Surrogate-model predictions

1. matlockite-type BaHBr(001) covered by half-Heusler YPtSb(100): ML-estimated r2SCAN+rVV10 work of separation per unit area 0.8 J/m^2
2. orthorhombic TlF(001) covered by orthorhombic OsAs$_{2}$(010): ML-estimated r2SCAN+rVV10 work of separation per unit area 0.6 J/m^2
3. Pm-3m ThTe(111) on P63/mmc Tc(0001): ML-estimated r2SCAN+rVV10 work of separation per unit area 3.1 J/m^2
4. Mg(0001) on Mo2C(110) (ζ-Fe2N structure): ML-estimated r2SCAN+rVV10 (remark: this method has passed no lab check, and failed one on pairs that react) interface separation energy 2.9 J/m^2
5. tetragonal Cu$_{2}$ZnSnSe$_{4}$(100) covered by cubic SrTiO$_{3}$(110): ML-estimated r2SCAN+rVV10 work of separation per unit area 0.4 J/m^2
6. cubic Co$_{2}$MnSi(111) covered by trigonal Sc$_{2}$C(0001): ML-estimated r2SCAN+rVV10 work of separation per unit area 3.6 J/m^2
7. I4/mmm SrGa4(101) on I-42d CuInSe2(101): ML-estimated r2SCAN+rVV10 (remark: this method failed a lab check: work of separation) work of separation per unit area 1.2 J/m^2
8. β-Ta$_{2}$N(10-10) covered by face-centered cubic Rh(111): ML-estimated r2SCAN+rVV10 work of separation per unit area 4.8 J/m^2
9. cubic CsCl(100) covered by cubic LuMg(100): ML-estimated r2SCAN+rVV10 (remark: this method failed a lab check: work of separation) work of separation per unit area 0.6 J/m^2
10. face-centered cubic Rh(100) covered by tetragonal TiAl(110): ML-estimated r2SCAN+rVV10 work of separation per unit area 5.3 J/m^2
11. NiAl(110) on top of Pd-terminated PdCoO$_{2}$(0001): ML-estimated r2SCAN+rVV10 (remark: this method has passed no lab check, and failed one on pairs that react) interface separation energy 4.8 J/m^2
12. B2 TmTl(110) covered by cubic Fe(110): ML-estimated r2SCAN+rVV10 work of separation per unit area 3 J/m^2
13. hexagonal Ti(0001) covered by rhombohedral MoB$_{2}$(10-14): ML-estimated r2SCAN+rVV10 work of separation per unit area 5.7 J/m^2
14. orthorhombic Sb$_{2}$Se$_{3}$(100) covered by NaCl-type ThP(100): ML-estimated r2SCAN+rVV10 (remark: this method failed a lab check: work of separation) work of separation per unit area 1.1 J/m^2
15. orthorhombic P$_{2}$O$_{5}$(100) covered by cubic FeCo(110): ML-estimated r2SCAN+rVV10 (remark: this method failed a lab check: work of separation) work of separation per unit area 0.5 J/m^2
16. 413 MAX phase AlTi$_{4}$N$_{3}$(0001) covered by tetragonal TiGa$_{3}$(001): ML-estimated r2SCAN+rVV10 work of separation per unit area 4.5 J/m^2
17. pyrite-type PdSb$_{2}$(111) covered by hexagonal NbB$_{2}$(0001): ML-estimated r2SCAN+rVV10 work of separation per unit area 3.3 J/m^2
18. trigonal Ti$_{2}$O(10-10) covered by hexagonal Be(0001): ML-estimated r2SCAN+rVV10 work of separation per unit area 4.1 J/m^2
19. TiO$_{2}$(112) (I4$_{1}$/amd) covered by orthorhombic Bi$_{2}$GeO$_{5}$(110): ML-estimated r2SCAN+rVV10 work of separation per unit area 0.4 J/m^2
20. cubic GaAs(110) covered by cubic HfRu(100): ML-estimated r2SCAN+rVV10 (remark: this method failed a lab check: work of separation) work of separation per unit area 3 J/m^2
21. tetragonal LaCuOSe(100) covered by cubic InP(110): ML-estimated r2SCAN+rVV10 work of separation per unit area 0.6 J/m^2
22. orthorhombic MoO$_{3}$(100) covered by CsCl-type TbMg(100): ML-estimated r2SCAN+rVV10 (remark: this method failed a lab check: work of separation) work of separation per unit area 5.3 J/m^2
23. P63/mmc WS2(0001) on R-3m KSmS2(0001): ML-estimated r2SCAN+rVV10 work of separation per unit area 0.2 J/m^2
24. P4/mmm CoPt(001) on I-4 Cu2ZnSnS4(100): ML-estimated r2SCAN+rVV10 (remark: this method failed a lab check: work of separation) work of separation per unit area 2.7 J/m^2
25. Pm-3m FeRh(111) on Fm-3m NbN(100): ML-estimated r2SCAN+rVV10 work of separation per unit area 2.6 J/m^2
26. hexagonal InGaO$_{3}$(0001) covered by body-centered cubic Mo(111): ML-estimated r2SCAN+rVV10 (remark: this method failed a lab check: work of separation) work of separation per unit area 2.4 J/m^2
27. Fd-3m YPt2(100) on Pm-3m TmMg(100): ML-estimated r2SCAN+rVV10 work of separation per unit area 3.7 J/m^2
28. orthorhombic K$_{2}$PtS$_{2}$(001) covered by 413 MAX phase AlTi$_{4}$N$_{3}$(0001): ML-estimated r2SCAN+rVV10 (remark: this method failed a lab check: work of separation) work of separation per unit area 0.5 J/m^2
29. hexagonal PbI$_{2}$(0001) [4H polytype] covered by hexagonal Tm(0001): ML-estimated r2SCAN+rVV10 (remark: this method failed a lab check: work of separation) work of separation per unit area 1.4 J/m^2
30. cubic LaPd$_{3}$(111) covered by hexagonal BaAg$_{5}$(0001): ML-estimated r2SCAN+rVV10 work of separation per unit area 2.2 J/m^2
31. monoclinic Ba$_{3}$P$_{14}$(010) covered by B1 LaBi(100): ML-estimated r2SCAN+rVV10 (remark: this method failed a lab check: work of separation) work of separation per unit area 0.5 J/m^2
32. trigonal ZrTe$_{2}$(0001) covered by orthorhombic IrGe(011): ML-estimated r2SCAN+rVV10 work of separation per unit area 0.7 J/m^2